Estimates from a network trained on simulations for possibly hypothetical materials (not calculations).

According to ML-r²SCAN, TiNpNaO6 (#163) has an ω_max of 754 cm^-1. According to ML-r²SCAN, Cu2BeGeS4 (Pmn21) has an ω_max of 559 cm^-1. According to ML-r2SCAN+U, SmMnTe2O6Cl (#2) has an ω_max of 793 cm^-1. According to ML-r²SCAN, Ra2Li3CaB7O15 (R-3) has an ω_max of 1490 cm^-1. At the ML-r2SCAN+U level, LiMnV4O12 (C2/c) shows an ω_max of 1052 cm^-1. According to ML-r²SCAN, Bi2Ge3S6 (#12) has an ω_max of 303 cm^-1. According to ML-r²SCAN, CuClF4 (#2) has an ω_max of 692 cm^-1. At the ML-r²SCAN level, Al9ZnSc2 (#123) shows an ω_max of 359 cm^-1.